Neural-network predictions for known or invented materials.

* SrHfₓSn₁₋ₓO₃ (x = 0.25)/SrₓPb₁₋ₓHfO₃ (x = 0.5) heterojunction, (001) orientation, at the in-plane lattice constant of La₀.₅Y₀.₅ScO₃: an ML model of a dielectric-dependent hybrid + spin-orbit coupling (remark: this method failed a lab check) Ec(Sr₀.₅Pb₀.₅HfO₃) - Ec(SrHf₀.₂₅Sn₀.₇₅O₃) 0.06 eV
* BaTi0.75Ge0.25O3/PbTiO3 on CaTiO3(001): an ML model of a dielectric-dependent hybrid + spin-orbit coupling (remark: this method failed a lab check) Ec(PbTiO₃) - Ec(BaTi₀.₇₅Ge₀.₂₅O₃) 0.03 eV
* KₓNa₁₋ₓTaO₃ (x = 0.5)/BaₓCa₁₋ₓTiO₃ (x = 0.5) heterojunction, (001) orientation, at the in-plane lattice constant of KTaO₃: an ML model of a dielectric-dependent hybrid + spin-orbit coupling (remark: this method failed a lab check) Ec(Ba₀.₅Ca₀.₅TiO₃) - Ec(K₀.₅Na₀.₅TaO₃) -0.20 eV
* β-In0.5Ga1.5O3/β-Al0.5In0.25Ga1.25O3 on β-Al0.75Ga1.25O3(−201): an ML model of a dielectric-dependent hybrid + spin-orbit coupling (remark: this method failed a lab check) Ec(β-Al₀.₅In₀.₂₅Ga₁.₂₅O₃) - Ec(β-In₀.₅Ga₁.₅O₃) 0.48 eV
* LaₓY₁₋ₓScO₃ (x = 0.5)/PbSnO₃ heterojunction, (001) orientation, at the in-plane lattice constant of SrSnO₃: an ML model of a dielectric-dependent hybrid + spin-orbit coupling (remark: this method failed a lab check) Ec(PbSnO₃) - Ec(La₀.₅Y₀.₅ScO₃) -2.56 eV
* AgNbO₃/AgTaₓNb₁₋ₓO₃ (x = 0.5) heterojunction, (001) orientation, at the in-plane lattice constant of Sr₀.₅Pb₀.₅Ti₀.₇₅Ge₀.₂₅O₃: an ML model of a dielectric-dependent hybrid + spin-orbit coupling (remark: this method failed a lab check) Ec(AgTa₀.₅Nb₀.₅O₃) - Ec(AgNbO₃) 0.33 eV
* β-AlGaO₃/β-(AlₓIn₁₋ₓ)₂O₃ (x = 0.75) heterojunction, (2̄01) orientation, at the in-plane lattice constant of β-Al₁.₂₅In₀.₂₅Ga₀.₅O₃: an ML model of a dielectric-dependent hybrid + spin-orbit coupling (remark: this method failed a lab check) Ec(β-Al₁.₅In₀.₅O₃) - Ec(β-AlGaO₃) 0.12 eV
* β-Ga₂O₃/β-AlGaO₃ heterojunction, (010) orientation, at the in-plane lattice constant of β-Al₀.₂₅Ga₁.₇₅O₃: an ML model of a dielectric-dependent hybrid + spin-orbit coupling (remark: this method failed a lab check) Ec(β-AlGaO₃) - Ec(β-Ga₂O₃) 1.10 eV